Machine-learning estimates, not calculations

alpha-GaN, first-neighbour pair formed by P at a site normally held by N and substitutional Sn on the Ga site / ML-estimated HSE06 / association energy for P_N(0) + Sn_Ga(+1) → P_N–Sn_Ga(+1): -0.06 eV